Surrogate-model predictions

## Fd-3m LaPt2(111)/Fm-3m PaAs(100)
ML-predicted r2SCAN+rVV10 results
interface separation energy: 2.36 J/m2

## Fd-3m Ti2C(110)/Pm-3m CoAl(110)
ML-predicted r2SCAN+rVV10 results
interface separation energy: 3.47 J/m2

## Cmcm Gd3NbO7(111)/Immm CsS(011)
ML-predicted r2SCAN+rVV10 results
interface separation energy: 0.97 J/m2

## P-6m2 WC(10-10) on Fm-3m TbTe(100)
ML-predicted r2SCAN+rVV10 results
interface separation energy: 2.04 J/m2

## Mg(0001) coating on ζ-Fe2N-structured Mo2C(110)
ML-predicted r2SCAN+rVV10 results
remark: this method has passed no lab check, and failed one on pairs that react
work of interfacial separation per unit area: 2.94 J/m2

## Cmce Ga(111) on F-43m LiAlGe(110)
ML-predicted r2SCAN+rVV10 results
remark: this method failed a lab check: work of separation
interface separation energy: 1.42 J/m2

## P6_3/mmc Tc(10-10)/Fm-3m MgO(100)
ML-predicted r2SCAN+rVV10 results
remark: this method failed a lab check: work of separation
interface separation energy: 1.09 J/m2

## Fm-3m Ni(111)/Pm-3m TiRu(100)
ML-predicted r2SCAN+rVV10 results
interface separation energy: 5.08 J/m2

## Pnma IrGe(011)/P4_2/mnm IrO2(101)
ML-predicted r2SCAN+rVV10 results
interface separation energy: 1.76 J/m2

## Fm-3m PrH2(110)/P-3m1 CaCd2As2(0001)
ML-predicted r2SCAN+rVV10 results
remark: this method failed a lab check: work of separation
interface separation energy: 1.15 J/m2

## Fm-3m Th(111)/Pbcm PbO(100)
ML-predicted r2SCAN+rVV10 results
remark: this method failed a lab check: work of separation
interface separation energy: 0.76 J/m2

## R-3m Sb(0001)/Pnma Cr3C2(100)
ML-predicted r2SCAN+rVV10 results
interface separation energy: 2.03 J/m2

## I-42d AgGaTe2(101)/Fm-3m BaF2(110)
ML-predicted r2SCAN+rVV10 results
interface separation energy: 0.24 J/m2

## Re(0001) on N-ended TaN(0001) (tungsten carbide structure)
ML-predicted r2SCAN+rVV10 results
remark: this method has passed no lab check, and failed one on pairs that react
work of interfacial separation per unit area: 4.56 J/m2

## P6_3mc AlN(10-10)/Pnnm FeAs2(001)
ML-predicted r2SCAN+rVV10 results
interface separation energy: 1.96 J/m2

## P6_3/mmc Zr(10-10)/P4/mmm CoPt(100)
ML-predicted r2SCAN+rVV10 results
interface separation energy: 5.12 J/m2

## F-43m YPtSb(100) on P4/nmm BaHBr(001)
ML-predicted r2SCAN+rVV10 results
interface separation energy: 0.8 J/m2

## P4/mbm Nb3B2(110)/Im-3m W(110)
ML-predicted r2SCAN+rVV10 results
interface separation energy: 6.98 J/m2

## Pm-3m LaSn3(110)/Fm-3m NaBr(110)
ML-predicted r2SCAN+rVV10 results
remark: this method failed a lab check: work of separation
interface separation energy: 0.42 J/m2

## Fm-3m LaSe(100)/I4_1/amd YVO4(110)
ML-predicted r2SCAN+rVV10 results
remark: this method failed a lab check: work of separation
interface separation energy: 1.11 J/m2

## P6_3/mmc Zr(10-11)/Pm-3n Nb3Sn(111)
ML-predicted r2SCAN+rVV10 results
interface separation energy: 3.6 J/m2

## R-3m Pt3Te4(0001)/P6_3/mmc AuSn(10-10)
ML-predicted r2SCAN+rVV10 results
interface separation energy: 0.69 J/m2

## F-43m InP(110)/I-42d AgInS2(101)
ML-predicted r2SCAN+rVV10 results
interface separation energy: 0.8 J/m2

## P6_3/mmc Co(0001)/C2/m Gd3BiO3(001)
ML-predicted r2SCAN+rVV10 results
remark: this method failed a lab check: work of separation
interface separation energy: 1.6 J/m2

## P-4m2 HgCdTe2(100) [zincblende (110)]/R-3 MgPdF6(01-12)
ML-predicted r2SCAN+rVV10 results
interface separation energy: 0.56 J/m2

## F-43m TiCoSb(110)/Fd-3m CoCr2O4(110)
ML-predicted r2SCAN+rVV10 results
interface separation energy: 2.7 J/m2

## Ca(001) coating on zircon-structured YPO4(100)
ML-predicted r2SCAN+rVV10 results
remark: this method failed a lab check: a work of adhesion's change between two substrates
work of interfacial separation per unit area: 0.97 J/m2

## Pnma Ir2Si(010)/Pna2_1 LiB3O5(100)
ML-predicted r2SCAN+rVV10 results
remark: this method failed a lab check: work of separation
interface separation energy: 0.71 J/m2

## Im-3m Ta(100) on P4/mbm YB4(001)
ML-predicted r2SCAN+rVV10 results
interface separation energy: 6.33 J/m2

## P63/mmc C(0001) on Fd-3m ZrW2(111)
ML-predicted r2SCAN+rVV10 results
interface separation energy: 1.52 J/m2

## Fm-3m Pt(111)/Pnma LaCrO3(110)
ML-predicted r2SCAN+rVV10 results
remark: this method failed a lab check: work of separation
interface separation energy: 1.41 J/m2

## P6_3/mmc La(0001)/P6/mmm SrAg5(11-21)
ML-predicted r2SCAN+rVV10 results
interface separation energy: 1.93 J/m2